Estimates, from a fitted model

For each compound: ML-estimated Young's modulus [GPa]; ML-estimated melting point [K]; ML-estimated thermal conductivity [W m⁻¹ K⁻¹]; ML-estimated bulk modulus B [GPa]
Y0.6Sb1.4Te3: 49.5 1068 1.06 37
B$_4$MoPd$_2$: 294 1810 29.8 240
Pb$_6$Zr$_{11}$: 120 1922 7.5 100
cubic CuRh$_2$Se$_{3.63}$Te$_{0.37}$ [Fd$\bar{3}$m]: 65 1219 1.90 100
Pt$_{5.2}$Rh$_{0.8}$: 187 1843 52 270
Al$_{1.02}$Fe$_{0.834}$Cu$_{0.1066}$Cr$_{0.0394}$: 214 1446 7.3 160
Hf3AlC2: 286 2801 24.3 170
hexagonal Hf$_{0.66}$Nb$_{0.34}$B$_2$ [P6/mmm]: 560 3584 95 260